Values estimated by a neural network for known or invented materials (not first-principles results):

With ML-r2SCAN, we obtain for La2Sc6Fe2Ir (P4/mmm, tetragonal) a reflectance (λ = 650 nm) of 56.3 %.
With ML-r2SCAN+rVV10, we obtain for SbGe2P (R3m, rhombohedral) a reflectance (λ = 650 nm) of 49.2 %.